Machine-learning estimates, not calculations

{"compound": "m-HfO2", "system": "nearest-neighbour pair of Ba substituting for Hf and one Mn atom in place of a host Hf atom", "method": "ML-predicted HSE06", "binding energy (positive if they attract) (Ba_Hf(-2) + Mn_Hf(0) → Ba_Hf–Mn_Hf(-2)) [eV]": 0.76}
{"compound": "4H-SiC", "system": "one Be atom in an interstitial position with one Mg atom in place of a host Si atom as its nearest neighbour", "method": "surrogate HSE06", "pair binding energy for a Fermi level at the conduction band's bottom [eV]": 0.95}